Surrogate-model predictions

[ML-predicted r2SCAN+rVV10] P63/m Nb3S4(11-20) on P63/mmc Zr(0001): work per unit area to separate the interface into two free surfaces = 2.8 J/m^2
[ML-predicted r2SCAN+rVV10] CeO2 (110)–Os (0001) interface (remark: this method failed a lab check: a work of adhesion's change between two substrates): reversible work per unit area to separate the interface into two free surfaces = 1.7 J/m^2
[ML-predicted r2SCAN+rVV10] YB12 (100) (Fm-3m)/CaCN2 (01-12) (R-3m) stack (remark: this method failed a lab check: work of separation): work per unit area to separate the interface into two free surfaces = 1 J/m^2
[ML-predicted r2SCAN+rVV10] Pd-terminated PdCoO2 (0001)–Sn (100) interface (remark: this method has passed no lab check, and failed one on pairs that react): reversible work per unit area to separate the interface into two free surfaces = 3.9 J/m^2
[ML-predicted r2SCAN+rVV10] Ba3P4 (010) (Fdd2)/UO3 (100) (Pm-3m) stack: work per unit area to separate the interface into two free surfaces = 1.2 J/m^2
[ML-predicted r2SCAN+rVV10] TaB (111) (Cmcm)/TiH2 (101) (I4/mmm) stack: work per unit area to separate the interface into two free surfaces = 3.4 J/m^2
[ML-predicted r2SCAN+rVV10] PtAl (110) (P213)/RhSi (100) (P213) stack: work per unit area to separate the interface into two free surfaces = 3 J/m^2
[ML-predicted r2SCAN+rVV10] P4/mbm Mo3B2(110) on R-3m RbNdSe2(10-14) (remark: this method failed a lab check: work of separation): work per unit area to separate the interface into two free surfaces = 1.6 J/m^2